Q: What does ML-r2SCAN give for the (310) surface of Mn5PdIr4 (P4/m)?
A: The work function φ is 4.44 eV.

Task: estimate the ML-r2SCAN result for the (013) surface of La3Ge4 (Immm).
Answer: work function φ 3.16 eV

Q: What does ML-r2SCAN give for the (10-12) surface of CeAl3 (P63/mmc)?
A: The work function φ is 3.55 eV.

Task: estimate the ML-r2SCAN+rVV10 result for the (1 1 1) facet of Pd2VSe4 (Pbam).
Answer: work function φ 5.20 eV